Estimates for ideal, clean interfaces

| Formula | Theory | W_sep [J/m^2] |
|---|---|---|
| Fm-3m Cu(100) on P21/m Ir4Si5(001) | ML-estimated r²SCAN+rVV10 | 3.17 |